Surrogate-model predictions

Q: What does surrogate r2SCAN+rVV10 give for the RuO2 (100)/V5Si3 (100) interface?
A: The work of separation is 5.2 J/m².

Q: What does surrogate r2SCAN+rVV10 give for Cmcm Ta3N5(001) on P2/c ScTaO4(110)?
A: The work of separation is 2.17 J/m².

Task: estimate the surrogate r2SCAN+rVV10 result for the TiIr3 (111)/Ta2AlC (0001) interface.
Answer: work of separation 6.12 J/m²

Q: What does surrogate r2SCAN+rVV10 give for the ZrB12 (110)/MgTe (11-20) interface (remark: this method failed a lab check: work of separation)?
A: The work of separation is 1.24 J/m².